# Properties predicted by machine learning

Formula & Space group & Theory & Cohesion energy calculated with SO coupling [eV per atom] \\
\hline
LiAcSbH & P4/nmm & ML-DFT-r2SCAN & 3.44 \\
CsSr$_3$ScCr$_3$Ag$_3$Te$_{11}$ & P2$_1$/m & ML-r²SCAN+rVV10 & 3.50 \\
Sr$_3$Cu$_2$Ge$_2$ & C2/m & ML-DFT-r2SCAN & 3.34 \\
PtCuAu$_4$ & I4$_1$/amd & ML-DFT-r2SCAN & 3.90 \\